Machine-learning estimates, not calculations

* lithium(110)/scheelite-type calcium molybdate (001): ML-predicted r²SCAN+rVV10 (remark: this method failed a lab check: a work of adhesion's change between two substrates) interface separation energy 1.21 J m⁻²
* trigonal erbium oxyselenide (011̄1)/cubic gallium nitride (110): ML-predicted r²SCAN+rVV10 work of separation per unit area 1.03 J m⁻²
* rhombohedral lithium niobate (112̄0)/tetragonal Na₂HgO₂(001): ML-predicted r²SCAN+rVV10 work of separation per unit area 0.36 J m⁻²
* cubic LaCd(100)/perovskite Ti₃AlC(100): ML-predicted r²SCAN+rVV10 work of separation per unit area 2.22 J m⁻²
* cubic Ir₃Ge₇(100)/orthorhombic osmium diphosphide (101): ML-predicted r²SCAN+rVV10 (remark: this method failed a lab check: work of separation) work of separation per unit area 2.57 J m⁻²
* α-Pt₂Si(101)/paraelectric barium aluminate (0001): ML-predicted r²SCAN+rVV10 (remark: this method failed a lab check: work of separation) work of separation per unit area 1.22 J m⁻²
* hexagonal pentatitanium trisilicide (0001)/hexagonal cobalt(0001): ML-predicted r²SCAN+rVV10 work of separation per unit area 4.32 J m⁻²
* cubic MgAu(100)/orthorhombic aluminum tantalate (010): ML-predicted r²SCAN+rVV10 (remark: this method failed a lab check: work of separation) work of separation per unit area 1.68 J m⁻²
* hexagonal Ta₂GaC(0001)/hexagonal palladium silicide (112̄1): ML-predicted r²SCAN+rVV10 work of separation per unit area 4.3 J m⁻²
* β′-TaRu(101)/orthorhombic IrGe(001): ML-predicted r²SCAN+rVV10 work of separation per unit area 4.14 J m⁻²
* platinum(111)/CrB-type vanadium monoboride (101): ML-predicted r²SCAN+rVV10 (remark: this method has passed no lab check, and failed one on pairs that react) interface separation energy 4.55 J m⁻²
* P4/mmm FeNi(101) on Pm-3m Ni3Si(110): ML-predicted r²SCAN+rVV10 work of separation per unit area 4.38 J m⁻²